At the ML-r2SCAN level, monoclinic As8Ba3Ir6SrZr2 [Cm, #8] shows a mean linear CTE at 300 K of 10.0 ppm/°C.

At the ML-r2SCAN level, tetragonal Ge4Y [P4/mbm, #127] shows a mean linear CTE at 300 K of 18.1 ppm/°C.

At the ML-r2SCAN level, MgPtMoO6 [P21/m] shows a mean linear CTE at 300 K of 6.8 ppm/°C.

According to ML-r2SCAN, CaPt2B [P6222] has a mean linear CTE at 300 K of 9.6 ppm/°C.

At the ML-r²SCAN+rVV10 level, monoclinic Cr2Ga2S5Sn2 [P21/c, #14] shows a mean linear CTE at 300 K of 12.8 ppm/°C.

At the ML-r2SCAN level, orthorhombic O16Ru7Si [Immm, #71] shows a mean linear CTE at 300 K of 4.7 ppm/°C.

According to ML-r2SCAN, hexagonal Al3CaZn2 [P6/mmm, #191] has a mean linear CTE at 300 K of 17.9 ppm/°C.

At the ML-r²SCAN, quasi-harmonic to first order level, tetragonal La2MgSc3 [P4/mmm, #123] shows a direction-averaged linear expansion coefficient α_L(300 K) computed with the r2SCAN functional of 11.9 ppm/°C.

According to ML-r²SCAN, quasi-harmonic to first order, MgPtTe [F-43m] has a direction-averaged linear expansion coefficient α_L(300 K) computed with the r2SCAN functional of 12.7 ppm/°C.

According to ML-r2SCAN, orthorhombic Ge3SiZr2 [C2221, #20] has a mean linear CTE at 300 K of 11.0 ppm/°C.

At the ML-r²SCAN+U level, trigonal FeMnO6RhSc [P3m1, #156] shows a mean linear CTE at 300 K of 6.1 ppm/°C.

At the ML-r²SCAN, quasi-harmonic to first order level, trigonal As4C3 [P-3, #147] shows a direction-averaged linear expansion coefficient α_L(300 K) computed with the r2SCAN functional of 9.0 ppm/°C.

According to ML-r²SCAN, quasi-harmonic to first order, BMo3 [Pm-3n] has a direction-averaged linear expansion coefficient α_L(300 K) computed with the r2SCAN functional of 5.4 ppm/°C.

According to ML-r²SCAN+rVV10, quasi-harmonic to first order, triclinic CdH2I4In2S2Zn [P-1, #2] has a direction-averaged linear expansion coefficient α_L(300 K) computed with the r2SCAN functional of 18.6 ppm/°C.

According to ML-r2SCAN, tetragonal Ga2La12Mg7Y7Zn12 [I4mm, #107] has a mean linear CTE at 300 K of 13.5 ppm/°C.

At the ML-r²SCAN+rVV10, quasi-harmonic to first order level, tetragonal Ga2GeN4Zn [I-42m, #121] shows a direction-averaged linear expansion coefficient α_L(300 K) computed with the r2SCAN functional of 4.1 ppm/°C.

At the ML-r²SCAN, quasi-harmonic to first order level, cubic La2S4Zn [Fd-3m, #227] shows a direction-averaged linear expansion coefficient α_L(300 K) computed with the r2SCAN functional of 9.5 ppm/°C.

According to ML-r²SCAN+rVV10, quasi-harmonic to first order, triclinic GeS4Sc4 [P-1, #2] has a direction-averaged linear expansion coefficient α_L(300 K) computed with the r2SCAN functional of 10.9 ppm/°C.

At the ML-r²SCAN, quasi-harmonic to first order level, tetragonal Al4Nb2Ni2Os4Ti5 [P-4m2, #115] shows a direction-averaged linear expansion coefficient α_L(300 K) computed with the r2SCAN functional of 6.7 ppm/°C.

According to ML-r²SCAN, quasi-harmonic to first order, Ge2O7Sm2 pyrochlore has a direction-averaged linear expansion coefficient α_L(300 K) computed with the r2SCAN functional of 8.0 ppm/°C.

At the ML-r²SCAN, quasi-harmonic to first order level, tetragonal AlB4Nb5Ru10 [P4/m, #83] shows a direction-averaged linear expansion coefficient α_L(300 K) computed with the r2SCAN functional of 6.3 ppm/°C.

According to ML-r²SCAN, quasi-harmonic to first order, orthorhombic Pt3Sb2 [Ibam, #72] has a direction-averaged linear expansion coefficient α_L(300 K) computed with the r2SCAN functional of 10.8 ppm/°C.

According to ML-r²SCAN, quasi-harmonic to first order, cubic Ni2OZr [Fm-3m, #225] has a direction-averaged linear expansion coefficient α_L(300 K) computed with the r2SCAN functional of 11.3 ppm/°C.

At the ML-r²SCAN, quasi-harmonic to first order level, cubic BeCo7Si16 [Fm-3m, #225] shows a direction-averaged linear expansion coefficient α_L(300 K) computed with the r2SCAN functional of 8.2 ppm/°C.